# Properties predicted by machine learning for materials that may not exist

According to ML-r2SCAN+rVV10, the CoPSe3 homobilayer (remark: this method failed a lab check) has a work of separation of 0.296 J/m².
According to ML-r2SCAN+rVV10, single-layer BiOI supported on graphite has an ideal work of separation (unrelaxed) of 0.26 J/m².
According to ML-r2SCAN+rVV10, SnBrH (Pnma) has a ΔHf of -0.37 eV/atom.
At the ML-r2SCAN+rVV10 with HSE06 band edges level, Mo2B(211) on SrMg2As2(0001) (remark: this method failed a lab check) shows a Schottky barrier Φn of 0.50 eV.
According to ML-r2SCAN with HSE06's shift, amorphous Sr55Al45 oxynitride with 15% N (remark: a learned potential made the glass; this method failed a lab check) has an estimated optical band gap (Tauc) of 3.73 eV.
At the ML-r2SCAN+rVV10 with HSE06 band edges level, Fm-3m LuN(100) on Pnma GeSe(100) shows a ΔEv (LuN relative to GeSe) of -0.26 eV.
According to ML-r2SCAN+rVV10 with HSE06 band edges, monolayer PtSe2 on Pd(110) (remark: this method failed a lab check) has a Schottky barrier Φn of 1.10 eV.
At the ML-r²SCAN level, B3 O6 Sc1 (Pbcn) shows a bulk modulus B of 100 GPa.
According to ML-r2SCAN+rVV10 with HSE06 band edges, SrZnF4(101) on top of rhombohedral InSe(0001), coincidence cell 2 has a ΔEv (SrZnF4 relative to InSe) of -3.34 eV.
According to ML-r²SCAN, Cd1 F4 Sn1 (P4/mmm) has an effective mass of electrons of 0.52 m_0.
At the ML-HSEsol level, Ga1 Li1 Se4 Si1 (I222) shows an estimated band gap Eg of 2.97 eV.
According to ML-r²SCAN, a TiCu2Al/6H-SiC(0001) Schottky junction has an interfacial energy γ of 1.97 J/m².